Output of a DFT surrogate for materials that may not exist (not calculations):

We ran ML-r²SCAN on hexagonal La23Mg4Ni7 (P63mc) and found that its reflectance R(λ_dip) is 55.1 %.
We ran ML-r²SCAN on rhombohedral Mg2ZnSeO6 (R3) (at a temperature of 300 K) and found that its median free path ℓ of the phonons that carry heat is 41 nm.
When cubic Cs2NaLaBr6 (Fm-3m) is calculated with ML-r2SCAN+rVV10 and r2SCAN, the total integrated IR intensity is 989 km/mol.
We ran ML-r2SCAN+rVV10 on Y2Br5 (P21/m) and found that its specific heat at constant volume at 298 K is 0.292 J/g·K.
We ran ML-r2SCAN and r2SCAN+rVV10 on triclinic Li3Co2Hg3I2Br11 (P-1) and found that its max. polar LO freq. is 344 1/cm.
When triclinic YSc11Se20 (P-1) is calculated with ML-r2SCAN+U, the shear sound velocity is 2.36 km/s.
When orthorhombic Li4VO4(OH) (Pnma) is calculated with ML-r²SCAN, the electron density-of-states effective mass is 13.8 mₑ.
We ran ML-r²SCAN on cubic Ti3CoN (Pm-3m) and found that its ε2 at 1 eV excluding the intraband (Drude) term is 28.0.
When Ba3Ra3Mg2Si2As4N4 (Pnna) is calculated with ML-r2SCAN with spin–orbit coupling, the spin splitting of the valence band is 0.00 meV.
When orthorhombic RbCo2F6 (Pba2) is calculated with ML-r2SCAN+U, the θ_Debye is 331 K.
When tetragonal Lu2MgTe4 (I-42d) is calculated with ML-r2SCAN with spin–orbit coupling, the spin splitting ΔCB is 0.1 meV.
We ran ML-r²SCAN on tetragonal Ru2MoGa (P4/mmm) and found that its shear sound velocity is 3.25 km/s.
When monoclinic Dy2AsPSe8 (C2/m) is calculated with ML-r2SCAN and r2SCAN+rVV10, the sub-gap reflectivity R is 0.235.
When amorphous Si73Bi17Hf10 oxide is calculated with ML-r2SCAN with HSE06's shift (remark: a learned potential made the glass; this method failed a lab check), the RI at 633 nm is 1.671.
When tetragonal PaCoCu3GeS7 (I4/m) is calculated with ML-r2SCAN and PBEsol+U, the intensity of the strongest IR band is 993 km/mol.
When TiIrPdZn (I4/mmm) is calculated with ML-r²SCAN, the universal anisotropy index A^U is 0.97.
We ran ML-r2SCAN+rVV10 on orthorhombic Cs3SbSe4 (Pnma) and found that its binding energy per atom relative to free atoms (SOC included) is 3.01 eV per atom.
We ran ML-r²SCAN on RbAg4S3 (P4/mmm) and found that its C11 is 69 GPa.
We ran ML-r²SCAN on Sr3PoS2 (P-3m1) and found that its r2SCAN-calculated gap in the absence of spin-orbit effects is 1.67 eV.
We ran ML-r²SCAN on cubic Ni20Si3Ga6 (Fm-3m) and found that its specific heat at constant volume at 298 K is 0.392 J/g·K.
When tetragonal BaIn2Cu2 (I4/mmm) is calculated with ML-r²SCAN, the reflectivity at 650 nm is 68.0 %.
We ran ML-r²SCAN on Ba3Al2O6 (I4/mmm) and found that its r2SCAN-calculated gap in the absence of spin-orbit effects is 2.10 eV.
We ran ML-r²SCAN on tetragonal CaZrCu2 (P4/mmm) and found that its CIE L* is 73.5.
We ran ML-r2SCAN+U on TlWO4 (P21/c) and found that its longitudinal sound velocity vL is 3.54 km/s.
We ran ML-HSE on monoclinic TiTe2O8 (C2) and found that its calculated density is 5.33 g/cm3.
When tetragonal Ca3ScAsO7 (I4mm) is calculated with ML-r2SCAN+U, the specific heat at constant volume at 298 K is 0.660 J/g·K.
When MgB12N2 (Imma) is calculated with ML-r²SCAN, the bulk modulus is 236 GPa.
When tetragonal La5IrGa4 (P4/mmm) is calculated with ML-r²SCAN, the ε2 at 3 eV excluding the intraband (Drude) term is 11.1.
We ran ML-r²SCAN on orthorhombic DyLaO3 (Pnma) (at a temperature of 300 K) and found that its 90% thermal conductivity accumulation frequency is 245 1/cm.
We ran ML-r2SCAN with spin–orbit coupling on monoclinic YInI4 (C2/m) and found that its k-linear conduction-band spin-splitting coefficient is 0.0000 eV Å.
When hexagonal LuZnAl (P-62m) is calculated with ML-r²SCAN, the C12 is 36 GPa.
We ran ML-r2SCAN+U on monoclinic Ra3Mn2V4O14F2 (C2/m) and found that its phonon contribution to the Helmholtz free energy (T = 100 K) is 59.9 meV per atom.